Surrogate-model predictions for known or invented materials.

Calculations on an amorphous SiO2/HfO2 stack with an oxide layer whose cations are 75% tantalum and 25% indium with ML-DFT (r2SCAN) (remark: a learned potential made the glass; this method failed a lab check; the HfO2 is largely crystalline) yield a ΔVth of -0.16 V. With ML-DFT (r2SCAN), we obtain for an amorphous SiO2/HfO2 stack with an oxide layer whose cations are 75% lead and 25% lanthanum (remark: a learned potential made the glass; this method failed a lab check; the HfO2 is largely crystalline) a ΔVth of -0.85 V.